Estimates for ideal, clean interfaces

Within ML-r2SCAN+rVV10, Lu2Ti2O7(110) with a ThRh3(110) overlayer (remark: this method failed a lab check: work of separation) is found to have a work of separation of 1.6 J/m².